# Output of a DFT surrogate for materials that may not exist (not first-principles results)

[ML-r2SCAN+rVV10 with HSE06 band edges] monoclinic Bi2O3(010)/cubic BaTe(100) heterointerface, coincidence cell 2: valence band step from BaTe to Bi2O3 = -1.37 eV
[ML-r2SCAN with hybrid band edges] amorphous AlSmO3 on 4H-SiC (remark: a learned potential made the glass; this method failed a lab check; 4f levels left out): electron injection barrier = 0.65 eV